Estimates, from a fitted model

For each compound: ML-estimated melting point T_m [kelvin]; ML-estimated atomic volume [Å³]
YbNi is 1197 18.94
SrBe13 is 1775 10.37
H₈Os₀.₉₅Ru₀.₀₅Br₆N₂ is 489 16.48
ErHoIr₆Ni₂ is 1987 15.75
Rb3GaCl6 is 783 30.5
Y3La5O12 is 2469 16.61
Ga₂Ta is 1503 17.03
Dy₃Hg₂S₇ [C2/m] is 1508 24.2
Cd₀.₈₅Ga₀.₁₅O is 1555 12.98
PrGa3 is 1345 20.8
Tb6S7 is 2407 21.7
TeS₂P₂ [C2/m] is 601 25.1
Os₄C is 2648 12.44
Eu₅ZnGe₃ is 1390 28.0
Li₄Cl₄Rh is 798 18.17
K₂MgGe₅O₁₂ is 1389 13.40
Sc5Si4 is 1917 18.77
GaRh2 [Pnma] is 1596 13.78
Zn₆In₃Sb₃As₄ is 993 24.3
Sb₂Ba₂O₇ is 1830 14.68
K3CdBr5 is 803 33.3
RuRh₂ is 2182 13.62
I₂N₂Si is 543 27.8
Ir₂Bi₃ is 1196 23.1
CsYF₄ is 1190 18.49
H₅Si₃ is 381 14.84
Zr0.87Ti0.13S3 is 1468 20.4
Na₄Nb₂Ag₂PtSe₉ is 1009 23.9
GaHfNi is 1593 15.41
Rb₃Bi₂ is 806 46.3
Rb₂RuI₆ is 702 39.3
NaTiNO is 1638 12.75